Machine-learning estimates, not calculations

Formula & Functional & Remark & Work of separation [J/m²] \\
\hline
Im-3m Cs(111) on Fm-3m VN(100) & ML-r²SCAN+rVV10 & - & 0.5 \\
Ta$_2$Se(001) [P4/nmm] grown on NbTe$_2$(10$\bar{1}$) [C2/m] & ML-r²SCAN+rVV10 & - & 0.3 \\
I41/amd YSi2(103) on P63/mmc Zn(0001) & ML-r²SCAN+rVV10 & - & 1.2 \\
Fm-3m CoSi2(110) on I-42d AgGaTe2(101) & ML-r²SCAN+rVV10 & this method failed a lab check: work of separation & 1.2 \\
Bi$_2$SiO$_5$(100) [Cmc2$_1$] grown on LaAlO$_3$(01$\bar{1}$2) [R$\bar{3}$c] & ML-r²SCAN+rVV10 & - & 2 \\
PtSb(10$\bar{1}$0) [P6$_3$/mmc] grown on ScAs(100) [Fm$\bar{3}$m] & ML-r²SCAN+rVV10 & - & 0.7 \\
F-43m NiMnSb(110) on Fm-3m Ag(111) & ML-r²SCAN+rVV10 & - & 1.9 \\
I4/mmm Sm2O2Te(101) on I4/mmm OsAl2(001) & ML-r²SCAN+rVV10 & - & 1.4 \\